Estimates for ideal, clean interfaces

ML-estimated r2SCAN+rVV10 predicts that a Cu2GeTe3(010) [Imm2]/CuScS2(11-20) [P3m1] junction (remark: this method failed a lab check: work of separation) has a work of separation of 0.46 J/m².

ML-estimated r2SCAN+rVV10 predicts that a ScS(100) [Fm-3m]/CdO(100) [Fm-3m] junction (remark: this method failed a lab check: work of separation) has a work of separation of 2.23 J/m².

ML-estimated r2SCAN+rVV10 predicts that a Nb2Se3(10-1) [P2_1/m]/GaN(100) [F-43m] junction (remark: this method failed a lab check: work of separation) has a work of separation of 1.34 J/m².

ML-estimated r2SCAN+rVV10 gives a Pd5B2(100) [C2/c]/Nb5Ge3(101) [I4/mcm] junction a work of separation of 3.65 J/m².

ML-estimated r2SCAN+rVV10 gives a ZnAl2O4(111) [Fd-3m]/InF3(01-12) [R-3c] junction a work of separation of 1.26 J/m².

ML-estimated r2SCAN+rVV10 gives a CdCN2(01-12) [R-3m]/InF3(01-12) [R-3c] junction a work of separation of 0.78 J/m².

ML-estimated r2SCAN+rVV10 gives a BaSnO3(110) [Pm-3m]/ZnGa2Te4(100) [I-4] junction a work of separation of 0.34 J/m².

ML-estimated r2SCAN+rVV10 gives P4/mmm TiAl(101) on P-421c Pd4S(001) a work of separation of 4.58 J/m².

ML-estimated r2SCAN+rVV10 predicts that P21/m Ta2Se3(10-1) on P63/mmc La(0001) has a work of separation of 1.69 J/m².

ML-estimated r2SCAN+rVV10 gives a Bi2TeO6(110) [Cmce]/Mg4Ta2O9(0001) [P-3c1] junction a work of separation of 1.61 J/m².

ML-estimated r2SCAN+rVV10 gives a V2GaC(10-10) [P6_3/mmc]/PbSe(100) [Fm-3m] junction (remark: this method failed a lab check: work of separation) a work of separation of 0.84 J/m².

ML-estimated r2SCAN+rVV10 predicts that a Sr3BiN(100) [Pm-3m]/CdCN2(01-12) [R-3m] junction has a work of separation of 0.99 J/m².

ML-estimated r2SCAN+rVV10 gives a Cu(111) [Fm-3m]/V2GaC(10-10) [P6_3/mmc] junction a work of separation of 1.94 J/m².

ML-estimated r2SCAN+rVV10 gives a PaIr3(111) [Pm-3m]/Ta3AlC2(0001) [P6_3/mmc] junction a work of separation of 5.09 J/m².

ML-estimated r2SCAN+rVV10 gives a Nb5Te4(110) [I4/m]/Nb2O5(100) [C2/c] junction (remark: this method failed a lab check: work of separation) a work of separation of 0.71 J/m².

ML-estimated r2SCAN+rVV10 gives a RuO2(100) [P4_2/mnm]/YAlO3(001) [Pnma] junction (remark: this method failed a lab check: work of separation) a work of separation of 2.88 J/m².